Machine-learning estimates, not calculations

| Compound | System | Method | Remark | Result |
|---|---|---|---|---|
| hafnon (HfSiO4) | Cu-on-Si substitution and W occupying one Si site side by side | ML-predicted HSE06 | shallow levels aren't counted | ε(+2/+1) referenced to the valence band edge 0.91 eV |
| β-Si3N4 | nearest-neighbor pair of C in place of one N atom and C in place of one N atom | surrogate HSE06 | - | stabilization energy of the pair in C_N(0) + C_N(0) → C_N–C_N(0) 0.83 eV |
| polar orthorhombic HfO2 | Re occupying one Hf site paired with Na on the Hf sublattice at nearest-neighbour distance | surrogate HSE06 | shallow levels aren't counted | transition level above valence band (0/-1) 2.88 eV |
| α-quartz SiO2 | 1NN complex of interstitial N with the N_O substitutional defect | surrogate HSE06 | - | stabilization energy of the pair in N_O(+1) + N_i(+1) → N_O–N_i(+2) 2.17 eV |